Properties predicted by machine learning (not simulated directly)

We ran ML-r2SCAN on Al3 Ga4 Sc1 Sr2 [#115] and found that its reflectivity for light of wavelength 650 nm is 55.4 %.
We ran ML-r2SCAN on La2Zn3InNi4 [P-4m2] and found that its reflectivity for light of wavelength 650 nm is 60.9 %.
We ran ML-r2SCAN on Ba3 Pd1 Rh1 [#63] and found that its reflectivity for light of wavelength 650 nm is 46.5 %.
We ran ML-r2SCAN on Ir2 Rh2 Y1 [#129] and found that its reflectivity for light of wavelength 650 nm is 66.7 %.
We ran ML-r²SCAN+rVV10 on ZnGa2As2 [P-3m1] and found that its reflectivity for light of wavelength 650 nm is 44.2 %.
We ran ML-r2SCAN on Bi7 Pd8 Sb1 Zr8 [#174] and found that its reflectivity for light of wavelength 650 nm is 52.0 %.
We ran ML-r2SCAN on Ni21 Zr8 [#2] and found that its reflectivity for light of wavelength 650 nm is 60.4 %.
We ran ML-r2SCAN on YTi2Nb [P4/mmm] and found that its reflectivity for light of wavelength 650 nm is 54.5 %.
We ran ML-r2SCAN on Pd1 Rh2 Sb1 [#139] and found that its reflectivity for light of wavelength 650 nm is 61.6 %.
When Hf7Zr21Ir8Se8 [P3m1] is calculated with ML-r2SCAN, the reflectivity for light of wavelength 650 nm is 52.2 %.
When Lu3 S1 Tl1 [#221] is calculated with ML-r2SCAN, the reflectivity for light of wavelength 650 nm is 54.4 %.
We ran ML-r2SCAN on Ga7 Pd3 [#157] and found that its reflectivity for light of wavelength 650 nm is 66.5 %.